Ga2SbOCl7 (#11) was studied in ML-r2SCAN+rVV10, where its effective mass (holes) equals 6.8 mₑ.
Within ML-DFT (r2SCAN), Sr2La3Ag2(20-1) surface (#12) is found to have a γ_surf of 0.60 J/m².
Sn migration by the vacancy mechanism in NbRuSn (P-62m) (path: the easiest) was studied in ML-r2SCAN on a learned potential's paths, where its diffusion energy barrier equals 1.03 eV.
Sr3Ni7B2(11-20) surface (#166) was studied in ML-DFT (r2SCAN), where its γ_surf equals 1.24 J/m².
Within ML-hybrid DFT (HSE06), ThTeO (#129) is found to have an estimated energy band gap of 0.87 eV.
Within ML-r2SCAN+rVV10 with HSE06 band edges, R-3 NiTiO3(0001) on R-3m B(10-11) is found to have a valence-band edge of the film above that of the substrate of -3.10 eV.
Within ML-r2SCAN+rVV10, Cu3TaTe4 (#111) is found to have an estimated energy band gap of 1.18 eV.
A neutral vacancy on the silver sublattice in AgW6Te6 (#12) (under silver-rich conditions) was studied in ML-DFT (r2SCAN), where its defect formation enthalpy ΔH_f equals 0.08 eV.
the junction between Ga0.1875In0.8125As and In0.75Ga0.25As0.1875P0.8125, strained to GaAs0.9375Sb0.0625 (001) was studied in ML-HSE06 + SOC (remark: this method failed a lab check), where its valence-band edge of the first layer above that of the second layer equals 0.51 eV.
Within ML-DFT (r2SCAN), CaMgTiO4 (#62) is found to have an E_form of -3.23 eV per atom.
Within ML-DFT (r2SCAN), Al5SN4 (#87) is found to have a Drude plasma frequency of 4.08 eV.
the Ti (10-11)–1L-BiOBr interface was studied in ML-r2SCAN+rVV10, where its unrelaxed interfacial cleavage energy equals 2.18 J/m².
Within ML-DFT (r2SCAN), LuTi15NiIr (#221) is found to have a rigidity modulus of 38.2 GPa.
Tl3AsO4 (P63) was studied in ML-DFT (r2SCAN), where its effective mass (holes) equals 1.84 mₑ.
Within ML-DFT (r2SCAN), a ScPd/ZnO (000-1) stack is found to have an interface energy E_int of -3.93 J/m².
WRe2Ga3Si3 (#59) was studied in ML-DFT (r2SCAN), where its bulk modulus B equals 218 GPa.
Within ML-DFT (r2SCAN), K2BeTe2 (#72) is found to have a r2SCAN high-frequency relative permittivity of 4.35.
melt-quenched amorphous As35In10Se55 was studied in ML-DFT (r2SCAN) (remark: a learned potential made the glass), where its static relative permittivity ε_r equals 14.4.
Tl2UTe3 (#12) was studied in ML-r2SCAN+rVV10, where its E_form equals -0.69 eV per atom.
amorphous La93B7 oxide was studied in ML-r2SCAN with HSE06's shift (remark: a learned potential made the glass; this method failed a lab check), where its estimated optical band gap (Tauc) equals 4.92 eV.
The (100) surface of LiCs2CrF6 (Fm-3m) was studied in ML-DFT (r2SCAN), where its γ_surf equals 0.35 J/m².
Within ML-DFT (r2SCAN), a dilute Al impurity in fcc Au is found to have an E_sol relative to the pure solute element of -0.82 eV.
CsLiPO3F·H2O (P21/c) was studied in ML-DFT (r2SCAN) (remark: without LO-TO splitting), where its highest optical phonon frequency at Γ equals 3385 cm-1.
The (100) surface of AgBrF4 (P21/c) was studied in ML-r2SCAN+rVV10, where its VBM depth below vacuum equals 7.22 eV.